Machine-learning estimates, not calculations

Crystal, Symmetry, Case, Method, Remark, Result
cubic Y2O3, Ia-3, Be on Y's site next to O on Y's site, ML-HSE06, shallow levels aren't counted, (2-/-) thermodynamic transition level above the valence band edge 3.11 eV
3C-SiC, F-43m, As_C-Cd_C, ML-HSE06, -, Eb for (As_C–Cd_C)^+ formed from As_C^+ + Cd_C^0 (energy released on pairing) 0.23 eV
sinoite (Si2N2O), -, Mg_Si-S_N, ML-HSE06, shallow levels aren't counted, (3-/-) thermodynamic transition level above the valence band edge 6.29 eV
hexagonal BN, -, "La_i migration, q=+3", ML-predicted r2SCAN, -, migration barrier 0.82 eV
ZrSiO4, I41/amd, Ni on Si's site next to W on Si's site, surrogate HSE06, -, Eb for (Ni_Si–W_Si)^3- formed from Ni_Si^2- + W_Si^- (energy released on pairing) -0.21 eV
bixbyite In2O3, Ia-3, Li_In-Mg_In, ML-HSE06, -, Eb for (Li_In–Mg_In)^0 formed from Li_In^0 + Mg_In^0 (energy released on pairing) 1.18 eV
CuAu-I ordered InGaAs2, P-4m2, "Al on In's site next to interstitial Cr, an ordered alloy", ML-predicted HSE06, -, Eb for Fermi energy at the valence band edge (energy released on pairing) 0.04 eV
zinc blende ZnSe, -, Ge_Zn-H_i, ML-HSE06, -, Eb for Fermi energy at mid-gap (energy released on pairing) 0.69 eV
rhombohedral LaAlO3, R-3c, Al on O's site next to K on La's site, ML-estimated HSE06, -, Eb for neutral pair from neutral constituents (energy released on pairing) 6.44 eV
monoclinic Ga2O3, -, Fe_Ga-Mo_Ga, ML-estimated HSE06, shallow levels aren't counted, acceptor ionization energy (-/0) 3.84 eV
fluorite CaF2, -, Cu_Ca-P_F, surrogate HSE06, -, Eb for (Cu_Ca–P_F)^0 formed from Cu_Ca^- + P_F^+ (energy released on pairing) 2.72 eV
CdTe, F-43m, "N migration by the vacancy mechanism, zinc-blende, on Te's site, paired with a vacancy of Te, charge -1", ML-estimated r2SCAN, -, migration barrier 1.86 eV
HfO2, Pca21, interstitial K next to interstitial O, ML-HSE06, shallow levels aren't counted, (-/+) thermodynamic transition level above the valence band edge 2.07 eV
antiferrodistortive SrTiO3, -, Cu_Sr-Te_O, ML-HSE06, shallow levels aren't counted, (+/2+) thermodynamic transition level below the conduction band edge 2.21 eV
cubic BAs, F-43m, As_B-S_As, ML-estimated HSE06, -, Eb for Fermi energy at mid-gap (energy released on pairing) 0.85 eV
zinc blende InP, -, C_P-Si_P, ML-estimated HSE06, shallow levels aren't counted, (2-/2+) thermodynamic transition level above the valence band edge 0.42 eV
rock salt TiN, -, vacancy-mediated Ru diffusion on the N sublattice, ML-estimated r2SCAN, -, migration barrier 3.79 eV
α-Al2O3, R-3c, interstitial Be next to interstitial Cu, surrogate HSE06, -, Eb for Fermi energy at the conduction band edge (energy released on pairing) 1.05 eV
2H-WSe2, P6_3/mmc, Hf_W-Zr_W, estimated HSE06, shallow levels aren't counted, (2-/-) thermodynamic transition level above the valence band edge 0.51 eV
β-Si3N4, -, "Te_i migration, q=+2", ML-predicted r2SCAN, -, migration barrier 0.21 eV
wurtzite ZnO, -, "vacancy-mediated Sr diffusion on the Zn sublattice, q=-2", estimated HSE06, -, migration barrier 1.5 eV
TaC, Fm-3m, "S migration by the vacancy mechanism, rock-salt, on C's site, paired with a vacancy of C", ML-estimated r2SCAN, -, migration barrier 3.81 eV
rhombohedral YOF, -, "Zr_i migration, q=+1", estimated r2SCAN, -, migration barrier 1.7 eV
2H-MoS2, P63/mmc, Mg on Mo's site next to Sc on Mo's site, ML-predicted HSE06, shallow levels aren't counted, (2-/-) thermodynamic transition level above the valence band edge 0.58 eV